Surrogate-model predictions

4H-SiC, pair made of substitutional Ga on the C site and substitutional As on the Si site by ML-predicted HSE (remark: shallow levels aren't counted) => transition level above valence band (+2/+1) 0.12 eV
zinc-blende Si0.5Ge0.5 (F-43m, #216), pair made of a Li interstitial and a H interstitial, alloy in an ordered configuration by surrogate HSE (remark: shallow levels aren't counted) => transition level above valence band (+2/0) 0 eV